Surrogate-model predictions

Task: estimate the estimated r2SCAN+rVV10 result for P4/nmm ThOS(001) on Pnnm In4Se3(010).
Answer: work of separation 0.4 J/m²

Q: What does estimated r2SCAN+rVV10 give for InN(11-20) (P6<sub>3</sub>mc) grown on CuSbS<sub>2</sub>(001) (Pnma)?
A: The work of separation is 1.2 J/m².

Q: What does estimated r2SCAN+rVV10 give for Ca(111) (Fm-3m) grown on CuInS<sub>2</sub>(101) (I-42d) (remark: this method failed a lab check: work of separation)?
A: The work of separation is 2.2 J/m².

Q: What does estimated r2SCAN+rVV10 give for P-3c1 Mg4Nb2O9(0001) on F-43m InAs(111)A?
A: The work of separation is 0.8 J/m².